# Surrogate-model predictions for materials that may not exist

When AgLa₂Zn₁₆ (R3m, no. 160) is calculated with ML-r²SCAN, the ΔEf is -0.3 eV atom⁻¹.